* Mo3 O12 Y2 (Pba2, No. 32), Nb incorporated on the Mo sublattice: ML-r2SCAN with HSE06 band edges (remark: further charges may be stable) (+1/0) level relative to the valence band maximum 1.1 eV
* Fe4 Ga2 Li3 P2 Pd16 (Im$\bar{3}$, No. 204): ML-r2SCAN ΔE$_f$ -0.4 eV per atom
* As1 Fe1 (P6$_3$/mmc, No. 194), (0001)-oriented surface: ML-r2SCAN vacuum work function 4.9 eV
* In4 Pd3 Si1 (P4/mmm, No. 123): ML-r2SCAN plasma frequency ω$_p$ 6.1 eV
* Tl2OsBr2Cl4 (C2/m): ML-r2SCAN+rVV10 effective mass of electrons 5 m_0
* tetragonal Ba$_3$In$_2$O$_6$ (001) contacted by cubic Mo (110): ML-r2SCAN+rVV10 with HSE06 band edges (remark: this method failed a lab check) Schottky barrier to the conduction band -0.4 eV
* Pt1 Sn4 Sr1 (Cmcm, No. 63): ML-r2SCAN predicted band gap E$_g$ 0.0 eV
* trigonal SrMg$_2$Sb$_2$ (0001) contacted by cubic Pt (111), lattice match 2: ML-r2SCAN+rVV10 with HSE06 band edges (remark: this method failed a lab check) Schottky barrier to the conduction band 0.6 eV